Estimated by a model fitted to DFT

We ran estimated HSE06 on La on the In sublattice and an interstitial O atom on neighbouring sites in bixbyite In2O3 and found that its binding energy (positive if they attract) (Fermi level at the conduction band's bottom) is 0.63 eV.

When the B_Al-O_i complex in α-Al2O3 [R-3c] is calculated with ML-predicted HSE06, the pair binding energy at total charge -2 is 1.02 eV.

When Cu at a site normally held by Ga with one Mn atom in place of a host Ga atom as its nearest neighbour in hexagonal GaN is calculated with surrogate HSE06 (remark: shallow levels aren't counted), the (0/-1) level measured from the valence band maximum is 1.29 eV.

When B on Ga's site next to O on P's site in zinc-blende GaP [F-43m] is calculated with estimated HSE06 (remark: shallow levels aren't counted), the ε(+1/-1) above the valence band maximum is 1.43 eV.

We ran surrogate HSE06 on the 1NN complex of substitutional C on the Hf site with Al at a site normally held by Si in hafnon, HfSiO4 (remark: shallow levels aren't counted) and found that its position of the -4/-5 level above the VBM is 6.64 eV.

We ran ML-estimated HSE06 on Sn on the Mg sublattice paired with an empty O lattice site at nearest-neighbour distance in MgO [Fm-3m] and found that its binding energy (positive if they attract) (Sn_Mg(+2) + v_O(0) → Sn_Mg–v_O(+2)) is 1.62 eV.

We ran ML-HSE06 on vacancy-assisted Sb on Al sites (with V_Al) [-1] in wurtzite AlN and found that its kinetic barrier to long-range diffusion is 3.01 eV.

When a N_i interstitial beside a vacancy on the O site in alpha-quartz SiO2 is calculated with ML-predicted HSE06, the binding energy for all-neutral constituents is 2.31 eV.

When Zr at a site normally held by Ga in the first coordination shell of substitutional F on the As site in zinc-blende GaAs [F-43m] is calculated with ML-HSE06, the pair binding energy for a Fermi level at the conduction band's bottom is 1.57 eV.

We ran ML-predicted HSE06 on mobile interstitial In in the +1 charge state in 4H-SiC and found that its hopping barrier for long-range diffusion is 2.28 eV.

We ran ML-HSE06 on Ga on the B sublattice paired with an extra H atom between lattice sites at nearest-neighbour distance in zinc-blende BAs and found that its binding energy associated with Ga_B(0) + H_i(0) → Ga_B–H_i(0) is 0.06 eV.

When a P atom occupying an O site beside a Ga atom occupying a Zr site in monoclinic ZrO2 [P21/c] is calculated with ML-HSE06, the binding energy of the neutral pair is 3.49 eV.

We ran ML-estimated HSE06 on an interstitial N atom as a nearest neighbour of an extra Cu atom between lattice sites in diamond cubic Si [Fd-3m] and found that its binding energy of the pair in charge state +1 is 0.76 eV.

When one F atom in an interstitial position immediately neighbouring a single Sb atom replacing Ge in zinc-blende SiGe [F-43m] (an ordered alloy) is calculated with ML-HSE06, the neutral-state association energy is 1.55 eV.

When the Mn interstitial in the first coordination shell of interstitial Ti in tetragonal SrTiO3 is calculated with ML-estimated HSE06 (remark: shallow levels aren't counted), the +8/+7 ionization level above the VBM is 0.64 eV.

When a single Mg atom replacing W in the first coordination shell of one Ca atom in place of a host W atom in 2H-WS2 is calculated with ML-HSE06, the neutral complex dissociation energy is 1.77 eV.

We ran surrogate r2SCAN on the +1 state of the F interstitial in ZnS [F-43m] (zinc-blende) and found that its kinetic barrier to long-range diffusion is 1.23 eV.

We ran ML-HSE06 on Ba at a Ga site next to interstitial Ga in β-Ga2O3 and found that its energy lowering upon pairing, Ba_Ga(0) + Ga_i(+3) → Ba_Ga–Ga_i(+3) is 0.8 eV.

When an extra N atom between lattice sites paired with Be substituting for W at nearest-neighbour distance in 2H-WSe2 [P63/mmc] is calculated with ML-predicted HSE06, the neutral-state association energy is 2.61 eV.

We ran ML-r2SCAN on the Ga interstitial carrying total charge +1 in TiO2 (anatase) and found that its long-range migration barrier is 0.9 eV.

We ran ML-HSE06 on Sr occupying one Ge site and one Y atom in place of a host Ge atom side by side in alpha-quartz GeO2 (remark: shallow levels aren't counted) and found that its position of the -1/-2 level above the VBM is 3.28 eV.

We ran estimated r2SCAN on diffusing Pd interstitials in the 0 charge state in zircon, ZrSiO4 and found that its migration enthalpy is 0.14 eV.

When the O_i defect and C at an interstitial site on neighbouring sites in wurtzite ZnO is calculated with ML-HSE06, the binding energy (positive if they attract) (C_i(+2) + O_i(0) → C_i–O_i(+2)) is 1.28 eV.

When Mo substituting for In paired with Sb substituting for Ga at nearest-neighbour distance in CuAu-type InGaAs2 (an ordered alloy) is calculated with estimated HSE06, the neutral complex dissociation energy is 0.16 eV.